Machine-learning estimates for real and hypothetical materials (not simulated directly):

At the ML-r²SCAN level, bismuth in ruthenium at 450 K shows a ΔG_seg at grain boundaries of -1.07 eV.
According to ML-r²SCAN, lead in palladium at 600 K has a ΔG_seg at grain boundaries of -0.34 eV.
According to ML-r²SCAN, beryllium in aluminum at 750 K has a ΔG_seg at grain boundaries of -0.37 eV.
At the ML-r²SCAN level, antimony in silver at 700 K shows a ΔG_seg at grain boundaries of -0.16 eV.
According to ML-r²SCAN, lithium in platinum at 500 K has a ΔG_seg at grain boundaries of 0.00 eV.
At the ML-r²SCAN level, As in hcp Co at 600 K shows a ΔG_seg at grain boundaries of -0.50 eV.
According to ML-r²SCAN, K in Pt at 650 K has a ΔG_seg at grain boundaries of -1.29 eV.
At the ML-r²SCAN level, technetium in molybdenum at 650 K shows a ΔG_seg at grain boundaries of -0.36 eV.
According to ML-r²SCAN, nitrogen in nickel at 500 K has a ΔG_seg at grain boundaries of -0.89 eV.
According to ML-r²SCAN, oxygen in ruthenium at 600 K has a ΔG_seg at grain boundaries of -1.46 eV.
At the ML-r²SCAN level, germanium in nickel at 550 K shows a ΔG_seg at grain boundaries of -0.38 eV.
According to ML-r²SCAN, thallium in titanium at 750 K has a ΔG_seg at grain boundaries of -0.33 eV.
According to ML-r²SCAN, Sr in Rh at 900 K has a ΔG_seg at grain boundaries of -1.80 eV.
At the ML-r²SCAN level, yttrium in titanium at 650 K shows a ΔG_seg at grain boundaries of -0.26 eV.
According to ML-r²SCAN, Cl in Co at 600 K has a ΔG_seg at grain boundaries of -1.24 eV.
At the ML-r²SCAN level, boron in aluminum at 450 K shows a ΔG_seg at grain boundaries of -0.86 eV.
At the ML-r²SCAN level, cadmium in gold at 650 K shows a ΔG_seg at grain boundaries of -0.23 eV.
At the ML-r²SCAN level, ruthenium in aluminum at 500 K shows a ΔG_seg at grain boundaries of -0.48 eV.
At the ML-r²SCAN level, Ga dissolved in Co (hcp) at 550 K shows a ΔG_seg at grain boundaries of -0.17 eV.
According to ML-r²SCAN, Au in Cu at 650 K has a ΔG_seg at grain boundaries of -0.33 eV.
According to ML-r²SCAN, C in Ni at 600 K has a ΔG_seg at grain boundaries of -0.81 eV.
According to ML-r²SCAN, strontium in silver at 600 K has a ΔG_seg at grain boundaries of -0.90 eV.
According to ML-r²SCAN, phosphorus in platinum at 500 K has a ΔG_seg at grain boundaries of -1.46 eV.
At the ML-r²SCAN level, Zn in Ta at 450 K shows a ΔG_seg at grain boundaries of -0.79 eV.
According to ML-r²SCAN, rhodium in nickel at 800 K has a ΔG_seg at grain boundaries of -0.24 eV.
At the ML-r²SCAN level, lanthanum in tantalum at 600 K shows a ΔG_seg at grain boundaries of -1.35 eV.
According to ML-r²SCAN, sulfur in aluminum at 550 K has a ΔG_seg at grain boundaries of -1.06 eV.
According to ML-r²SCAN, calcium in palladium at 700 K has a ΔG_seg at grain boundaries of -0.54 eV.
According to ML-r²SCAN, scandium in rhodium at 650 K has a ΔG_seg at grain boundaries of -0.46 eV.
At the ML-r²SCAN level, chromium in titanium at 550 K shows a ΔG_seg at grain boundaries of -0.18 eV.
At the ML-r²SCAN level, niobium in ruthenium at 800 K shows a ΔG_seg at grain boundaries of -0.32 eV.